crystal  theory  remark  energy of formation [eV per atom]
amorphous Fe61Co15B16Ti8  ML-r²SCAN  a learned potential made the glass  0.00